Throughout this document, values are a machine-learned model's estimates of what the named functional would produce, not calculations or measurements. Some random noise has been added.

The entry for a complex of one copper atom adsorbed on the sheet and an added oxygen atom on top of the layer at nearest-neighbour separation in monolayer MoS<sub>2</sub> records the estimated HSE06 defect-pair binding energy (all species neutral, positive for attraction) as 1.8 eV.
The binding energy (positive if they attract) (between neutral defects) for the In–Si complex (InAl–SiAl) in alpha-Al2O3, according to estimated HSE06, is about 1.2 eV.
Turning to an interstitial Li atom complexed with a substitutional Pt dopant (Li_i–Pt_C) in cubic diamond (carbon), the estimated HSE06 pairing energy (neutral defects, positive means attraction) amounts to 2.89 eV.
In this work, the binding energy (positive if they attract) (between neutral defects) for In on C's site next to interstitial Nb in C (Fd-3m) at the estimated HSE06 level is 5.8 eV.
